Estimates from a network trained on simulations for known or invented materials (not first-principles results)

| formula | symmetry | system | method | remark | (+/0) donor level above the valence band [eV] |
|---|---|---|---|---|---|
| V2O5 | Cmcm | Cl on O's site | ML-DFT-HSE06 | further charges may be stable | 2.52 |
| Pr5Si2O8(SeO3)3F | P-1 | N on O's site | ML-r²SCAN with HSE06 band edges | further charges may be stable; 4f levels left out | 1.48 |
| Ba3ZnNb2O9 | P-3m1 | Ti on Nb's site | ML-DFT-HSE06 | further charges may be stable | 0.72 |
| BaWSeO$_5$F$_2$ | P2$_1$/c | $\mathrm{Vac_{F}}$ | ML-r²SCAN with HSE06 band edges | further charges may be stable | 3.51 |
| NpMg$_2$N$_3$ | P$\bar{3}$m1 | $\mathrm{N_{i}}$ | ML-r²SCAN with HSE06 band edges | further charges may be stable | 0.85 |
| Cs$_6$TlGaSb$_4$ | P2$_1$/m | $\mathrm{Te_{Sb}}$ | ML-DFT-HSE06 | further charges may be stable | 0.93 |
| Ba$_2$TiTe$_2$Se$_2$ | P2$_1$/m | $\mathrm{Nb_{Te}}$ | ML-r²SCAN+rVV10 with HSE06 band edges | further charges may be stable | 0.92 |
| cadmium sulfide | Fm$\bar{3}$m | $\mathrm{F_{S}}$ | ML-r²SCAN with HSE06 band edges | further charges may be stable | 1.20 |
| Ba$_2$SrO$_3$ | Immm | $\mathrm{Pr_{Sr}}$ | ML-r²SCAN with HSE06 band edges | further charges may be stable; 4f levels left out | 3.53 |
| La2YMgSiN5 | P-1 | Cr on Y's site | ML-r²SCAN with HSE06 band edges | further charges may be stable | 1.10 |
| mercury sulfide | P3$_2$21 | $\mathrm{Ca_{Hg}}$ | ML-DFT-HSE06 | further charges may be stable | 0.23 |
| HgNbSe$_3$ | C2 | $\mathrm{Ni_{Se}}$ | ML-DFT-HSE06 | further charges may be stable | 0.47 |
| Cd$_2$OSe | I$\bar{4}$2d | $\mathrm{H_{i}}$ | ML-r²SCAN with HSE06 band edges | further charges may be stable | 0.82 |
| NaScGeS$_4$ | C2/m | $\mathrm{Sc_{S}}$ | ML-DFT-HSE06 | further charges may be stable | 2.20 |
| SrP$_2$TeO$_8$ | P2$_1$/c | $\mathrm{Si_{Sr}}$ | ML-DFT-HSE06 | further charges may be stable | 2.84 |
| Sr$_3$SeS$_2$ | P$\bar{3}$m1 | $\mathrm{F_{Se}}$ | ML-DD-RSH-CAM | further charges may be stable | 3.75 |